Estimates for ideal, clean interfaces

At the estimated r2SCAN+rVV10 level, Pnnm RuP₂(001) on top of Fddd Ag₂SO₄(001) shows a work of separation per unit area of 1.45 J/m2.
At the estimated r2SCAN+rVV10 level, P6̄m2 ZrTe(101̄0) on top of Fm3̄m ThP(100) shows a work of separation per unit area of 0.78 J/m2.